Estimates, from a fitted model

ML-estimated static relative permittivity:
Sc0.5Al0.5N: 20
Fe0.2Ti1.8O3: 26
tetragonal Gd2O4Zn (I4/mmm, No. 139): 17
Ta2ZrZnO8: 26
Zn3Ti4CaO12: 130
TiB4O8: 11
N5H4BS4: 4.8
Li0.88Ag1.12MoO4: 8
CrSeO4: 8.0
ordered Sc0.25Ga0.75N: 12
Sr2TbNbCe0.009In0.009Se6.04: 24
InLiGe: 22
CdSiSnS5: 11
Pb2MgO5: 16
Ti2N2O: 43
TmCoSe3: 18
Bi2SeCl2O11: 17
ZnDy2GeAs2P2: 19
NbTiTbSi2O10: 14
NbO2Cl: 23
ScTiTaO6: 40
Al0.9Ga0.1N: 9
Mg0.59Ga2.41O4: 9
NiY2O4: 19